Surrogate-model predictions

1. tetragonal LaOCl(001) grown on cubic ZnS(110): surrogate r2SCAN+rVV10 work of separation 0.22 J m⁻²
2. Ibam Ti6Ge5(010) on R-3m TlBiS2(10-11): surrogate r2SCAN+rVV10 (remark: this method failed a lab check: work of separation) work of separation 1.33 J m⁻²